C19H13Cl2NO2S (No. 2) by ML-HSE06 -> predicted band gap 3.61 eV
K2ScTe2H2O3F9 (No. 1) by ML-HSE06 -> predicted band gap 6.35 eV
Cd2In2S5 (No. 160) by ML-HSE06 -> predicted band gap 0.95 eV
NiMnRu2O6 (No. 14) by ML-HSE06 -> predicted band gap 1.08 eV
Ga2HfTaN5 (No. 33) by ML-HSE06 -> predicted band gap 2.67 eV
BaAgSCl (No. 2) by ML-HSE06 -> predicted band gap 2.92 eV
SrBi2O6 (P-31m) by ML-HSE06+D3 -> predicted band gap 2.85 eV
Sr2MnO3 (Pnma) by ML-HSE06 -> predicted band gap 3.38 eV
LiNiNbO4 (P4322) by ML-HSE06 -> predicted band gap 4.46 eV
TaBi4Sb5PbSe5 (R-3m) by ML-HSE06 -> predicted band gap 0.00 eV
Sc4Hf2Si6O19N2 (No. 12) by ML-HSE06 -> predicted band gap 4.38 eV
ScTiNbO6 (No. 14) by ML-DD-r2SCANH with spin-orbit coupling -> predicted band gap 5.10 eV
Ba2HfGa2TeO10 (No. 149) by ML-PBE0 -> predicted band gap 5.46 eV
LuNi2O6 (No. 71) by ML-HSE06 -> predicted band gap 0.24 eV
C12H12LuNaB12 (No. 20) by ML-HSE06 -> predicted band gap 3.98 eV
TiAg2Ru (No. 123) by ML-HSE06 -> predicted band gap 0.00 eV
KAgNiF6 (C2) by ML-HSE06 -> predicted band gap 2.14 eV
NbB2PO8 (No. 1) by ML-evGW0 -> predicted band gap 5.92 eV
Fr2Rb3Sr2Ta2O8F3 (No. 12) by ML-PBE0 -> predicted band gap 5.72 eV
BaLaBrTeS2 (No. 63) by ML-HSE06 -> predicted band gap 1.20 eV
Ta2VO7 (No. 62) by ML-HSE06 -> predicted band gap 2.62 eV
LiTlS2 (No. 33) by ML-DD-RSH-CAM with spin-orbit coupling -> predicted band gap 2.65 eV
MnGeI2Br2 (No. 166) by ML-HSE06+D3 -> predicted band gap 2.91 eV
CsKIn2S4 (No. 155) by ML-DD-r2SCANH with spin-orbit coupling -> predicted band gap 4.15 eV
VSb(SeO3)4 (P21/c) by ML-HSE06 -> predicted band gap 3.05 eV
Sr3Lu4O9 (No. 146) by ML-HSE06 -> predicted band gap 4.82 eV
TeS3 (P1) by ML-GW (G₀W₀@r2SCAN) -> predicted band gap 2.43 eV
Ge2TeSe (P-1) by ML-HSE06 -> predicted band gap 0.71 eV
PbSnBP2O9 (No. 2) by ML-HSE06 -> predicted band gap 3.92 eV
PaHBr6 (No. 2) by ML-HSE06 -> predicted band gap 3.27 eV
Na2Ti5Cr5Se16 (No. 12) by ML-HSE06 -> predicted band gap 0.50 eV
Sr3P2H4 (No. 12) by ML-G0W0 with spin-orbit coupling -> predicted band gap 2.32 eV